Machine-learned estimates follow: all values approximate what the named method would give, and none is a calculation or measurement. Some random noise has been added.

For a system consisting of an extra vanadium atom between lattice sites at the interface of Pb on SiGe(110) (remark: an idealized interface), the surrogate r2SCAN bulk-to-interface transfer energy (dopant energy at the best interface site minus that in the semiconductor) is -0.7 eV.
The value we adopt for the surrogate r2SCAN minimum segregation energy (interface minus semiconductor interior, at the most favourable site) of the ScAl3/Si(110) heterointerface hosting the As_Si substitutional defect (remark: an idealized interface) is -1.1 eV.
If surrogate r2SCAN is used for amorphous HfTiO4 on Si(001) with a single Na interstitial at the interface (remark: an idealized interface; a learned potential made the glass), the resulting dopant segregation energy (positive if the dopant prefers the semiconductor interior to every interface site) is -3.6 eV.
The surrogate r2SCAN value of the interface segregation energy (lowest-energy interface site minus semiconductor bulk site) for an extra W atom between lattice sites at the buried interface of Cu (fcc)-covered Si(111) (remark: an idealized interface) is -1.0 eV.
Within surrogate r2SCAN, the segregation energy (dopant energy at the best interface site minus that inside the semiconductor) for a single Na interstitial at the boundary between SiGe(001) and a film of Hf5Ge3 (remark: an idealized interface) comes to -1.2 eV.
For Sn on the Ge sublattice at an interface site in the Y3Si5/Ge(111) stack (remark: an idealized interface), the dopant segregation energy at the surrogate r2SCAN level of theory is -0.02 eV.
Result for a single vanadium interstitial at the junction of Mo3Si and SiGe(110) (remark: an idealized interface), surrogate r2SCAN level, bulk-to-interface transfer energy (dopant energy at the best interface site minus that in the semiconductor): -2.3 eV.
At the surrogate r2SCAN level, the interfacial segregation energy (energy at the preferred interface site, taking the semiconductor interior as zero) for a single Ge atom replacing Si sitting between the ZrVSi (relaxed from COD 9008332) film and the Si(001) surface (remark: an idealized interface) is 0.0 eV.
Checked the surrogate r2SCAN segregation energy (best interface site versus semiconductor bulk, negative values favour pile-up) for a single H interstitial at the buried interface of CoSi2 (fluorite type)-covered Ge(001) (remark: an idealized interface) and got -1.3 eV.
We report the surrogate r2SCAN bulk-to-interface segregation energy for a substitutional Ga atom at the junction of Ti5Si3 and SiGe(001) (remark: an idealized interface) as -0.6 eV.
For reference, the surrogate r2SCAN segregation energy (final minus initial energy as the dopant leaves the semiconductor interior for the best interface site) for the WGe2/Si(110) heterointerface hosting an extra Sc atom between lattice sites (remark: an idealized interface) is about -2.6 eV.
The segregation energy (final minus initial energy as the dopant leaves the semiconductor interior for the best interface site) that surrogate r2SCAN assigns to one Ru atom in an interstitial position in the interfacial region of Bi (arsenic type)/Ge(001) (remark: an idealized interface) is about -0.7 eV.
For the GdSi/Si(110) interface with N at a site normally held by Si (remark: an idealized interface), we find the surrogate r2SCAN interface segregation energy (referenced to the dopant inside the semiconductor, negative if the best interface site attracts it) to be -3.53 eV.
Estimated dopant segregation energy (best interface site relative to the semiconductor interior, negative if the interface is preferred) for an interface between HfSi and SiGe(001) containing Ta at an interstitial site (remark: an idealized interface) (surrogate r2SCAN): about -3.20 eV.
